Surrogate-model predictions

At the ML-predicted HSE06 level, Li on Ga's site next to interstitial Cl in β-Ga2O3 shows a neutral-state association energy of 3.25 eV.
At the estimated HSE06 level, a Be interstitial beside Na replacing a Hf atom in monoclinic HfO2 (remark: shallow levels aren't counted) shows an energy of the -1/-3 transition above the valence band top of 5.25 eV.
At the ML-estimated HSE06 level, Y occupying one Ga site in the first coordination shell of a vacant Ga site in wurtzite GaN shows a binding energy (positive if they attract) (Fermi level at the valence band's top) of 0.46 eV.
According to ML-HSE06, Ni_int^+1 in diamond has a migration energy of 0.45 eV.
At the surrogate r2SCAN level, diffusing Mn interstitials with charge 0 in AlN (wurtzite) shows a rate-limiting migration barrier of 1.23 eV.
According to ML-HSE06, an extra, interstitial Li atom beside a S atom occupying an O site in bixbyite In2O3 in Ia-3 has an energy lowering upon pairing, S_O(+4) + Li_i(+1) → S_O–Li_i(+5) of -1.05 eV.
According to ML-predicted r2SCAN, diffusing As interstitials with charge -1 in zinc-blende ZnSe has a migration energy of 0.72 eV.
At the ML-HSE06 level, the N_As-Ta_Ga pair in cubic GaAs (remark: shallow levels aren't counted) shows a position of the +1/0 level above the VBM of 0.66 eV.
According to ML-estimated HSE06, Al on C's site next to Ti on Si's site in 4H-SiC has a binding energy with pair and constituents neutral of 0.6 eV.
According to ML-predicted HSE06, migration of interstitial N in Si in Fd-3m (diamond-cubic, charge 0) has a rate-limiting migration barrier of 1.22 eV.
According to ML-estimated HSE06, a complex of the Sn-on-Al substitution and Ti at a site normally held by Al at nearest-neighbour separation in α-Al2O3 in R-3c has a binding energy for all-neutral constituents of 0.56 eV.
At the estimated HSE06 level, Mg at a site normally held by Hf and Zn substituting for Hf on neighbouring sites in Hf0.5Zr0.5O2 in hafnia's polar orthorhombic form, with Hf and Zr in alternate (001) planes (remark: shallow levels aren't counted) shows a transition level above valence band (+1/0) of 0.6 eV.
At the surrogate HSE06 level, the Ti_Ca-Li_i complex in CaF2 in Fm-3m shows a binding energy (attraction positive) for Ti_Ca(0) + Li_i(+1) → Ti_Ca–Li_i(+1) of 0.46 eV.
At the ML-HSE06 level, the nearest-neighbour configuration of H at an interstitial site and the In_Zr substitutional defect in m-ZrO2 shows a E_B (neutral) of 4.88 eV.
At the surrogate HSE06 level, one Ag atom in place of a host Zr atom immediately neighbouring the P-on-Si substitution in zircon (ZrSiO4) (remark: shallow levels aren't counted) shows a -2/-4 level below the conduction band minimum of 0.16 eV.
At the surrogate HSE06 level, substitutional zirconium on the indium sublattice beside antimony in place of one indium atom in CuAu-I ordered InGaAs2 (an ordered alloy) shows a binding energy (positive if they attract) (Fermi level at the conduction band's bottom) of -0.33 eV.